## amorphous B57Al43 oxide
ML-r2SCAN with HSE06's shift results
remark: a learned potential made the glass; this method failed a lab check
estimated Tauc gap: 6.9 eV